Neural-network predictions for real and hypothetical materials (not simulated directly)

Crystal  Symmetry  Case  Theory  Remark  Result
Cu2CdSiSeS3  No. 8  fluorine replacing selenium (FSe), in the growth that favours it most  ML-r²SCAN with HSE06 band edges  further charges may be stable  formation energy with Fermi level in mid gap 1.36 eV
BeAl2Zn3Cd2Se9  No. 1  copper replacing cadmium (CuCd), in the growth that favours it most  ML-r²SCAN+rVV10 with HSE06 band edges  further charges may be stable  formation energy with Fermi level in mid gap 0.11 eV
YKMgF6  Pca21  Y on Mg's site, in the growth that favours it most  ML-r²SCAN with HSE06 band edges  further charges may be stable  formation energy with Fermi level in mid gap -1.77 eV
Cs2RbBAs2  No. 15  nickel replacing cesium (NiCs)  an ML model of the study of a defect (r²SCAN+rVV10, against HSE06's band edges)  further charges may be stable  defect's formation energy in mid-gap, under the growth that favours it 2.67 eV